According to ML-r2SCAN, YNbSiGe in P4/mmm has a volume per atom of 19.5 A^3/atom.